Estimates, from a fitted model

# ML-estimated band gap energy [eV]; ML-estimated Debye θ [K]
In0.2Ga0.8AgS2 | 2.5 243
DyAuO3 | 2.4 321
Bi3TaSe3O4 | 0.9 213
Ag1 Gd1 Se3 Sr1 | 2.1 214
Ba0.25Sr0.75Cd2As2 | 0.67 242
Na0.5Ge0.5Si0.5Pb1.75Se4 | 1.5 165
S1 Si2 | 1.3 408
Cl3 Hf1 | 1.6 163